Machine-learning estimates, not calculations

According to surrogate r2SCAN+rVV10, CaIr2P2 (10-10) [P3221] grown on manganese(II) fluoride (110) [P42/mnm] has a work of separation of 1.17 J/m².
According to surrogate r2SCAN+rVV10, rubidium chloride (110) [Fm-3m] grown on antimony selenide (100) [Pnma] has a work of separation of 0.19 J/m².
According to surrogate r2SCAN+rVV10, Fm-3m ScSe(100) on Fm-3m HfN(100) has a work of separation of 0.89 J/m².
According to surrogate r2SCAN+rVV10, ruthenium (0001) [P63/mmc] grown on niobium diarsenide (20-1) [C2/m] has a work of separation of 3.59 J/m².
At the surrogate r2SCAN+rVV10 level, copper germanium telluride (010) [Imm2] grown on chromium (100) [Im-3m] shows a work of separation of 1.8 J/m².
At the surrogate r2SCAN+rVV10 level, Fm-3m Ni(110) on R-3c Ga2O3(01-12) (remark: this method failed a lab check: work of separation) shows a work of separation of 1.88 J/m².
According to surrogate r2SCAN+rVV10, bismuth vanadate (110) [C2/c] grown on strontium disulfide (100) [I4/mcm] has a work of separation of 0.93 J/m².
According to surrogate r2SCAN+rVV10, Ca3SiO (001) [Pnma] grown on tin dioxide (100) [P42/mnm] has a work of separation of 1.87 J/m².
According to surrogate r2SCAN+rVV10, I41/amd Sn(101) on Fd-3m Ge(111) (remark: this method failed a lab check: work of separation) has a work of separation of 1.54 J/m².
At the surrogate r2SCAN+rVV10 level, indium(I) iodide (010) [Cmcm] grown on lithium telluride (110) [Fm-3m] shows a work of separation of 0.39 J/m².
According to surrogate r2SCAN+rVV10, Fd-3m ZrMo2(100) on Pm-3m SrTiO3(100) (remark: this method failed a lab check: work of separation) has a work of separation of 2.98 J/m².
At the surrogate r2SCAN+rVV10 level, neodymium oxide (01-11) [P-3m1] grown on MgAl2C2 (0001) [P-3m1] shows a work of separation of 1.14 J/m².
At the surrogate r2SCAN+rVV10 level, a film of rhodium (111) on lanthanum indate (010) (orthorhombic perovskite type) (remark: this method failed a lab check: a work of adhesion's change between two substrates) shows a work of separation of 2.17 J/m².
At the surrogate r2SCAN+rVV10 level, copper (100) [Fm-3m] grown on YNi2 (111) [Fd-3m] shows a work of separation of 3.04 J/m².
At the surrogate r2SCAN+rVV10 level, erbium oxyselenide (0001) [P-3m1] grown on magnesium metavanadate (001) [C2/m] shows a work of separation of 1.04 J/m².
According to surrogate r2SCAN+rVV10, aluminum antimonide (111)A [F-43m] grown on copper(I) iodide (0001)B [P63mc] has a work of separation of 0.96 J/m².
At the surrogate r2SCAN+rVV10 level, copper niobium selenide (100) [P-43m] grown on platinum(II) sulfide (101) [P42/mmc] shows a work of separation of 0.61 J/m².
According to surrogate r2SCAN+rVV10, Fm-3m SnF3(100) on P4/nmm LaOBr(001) has a work of separation of 0.41 J/m².
At the surrogate r2SCAN+rVV10 level, Fm-3m Co(100) on C2/c SrGa4O7(110) (remark: this method failed a lab check: work of separation) shows a work of separation of 1.34 J/m².
At the surrogate r2SCAN+rVV10 level, a film of gallium (010) on iridium oxide (100) (rutile type) (remark: this method has passed no lab check, and failed one on pairs that react) shows a work of separation of 3.31 J/m².
According to surrogate r2SCAN+rVV10, ThGe (100) [Fm-3m] grown on Sr2ZnN2 (001) [I4/mmm] (remark: this method failed a lab check: work of separation) has a work of separation of 0.84 J/m².
According to surrogate r2SCAN+rVV10, tantalum monoboride (001) [Cmcm] grown on molybdenum phosphide (10-11) [P-6m2] has a work of separation of 5.87 J/m².
At the surrogate r2SCAN+rVV10 level, Y4C5 (010) [Pbam] grown on molybdenum disulfide (0001) [R3m] (remark: this method failed a lab check: work of separation) shows a work of separation of 1.12 J/m².
At the surrogate r2SCAN+rVV10 level, P63/mmc C(0001) on Pnma GeSe(100) (remark: this method failed a lab check: work of separation) shows a work of separation of 0.32 J/m².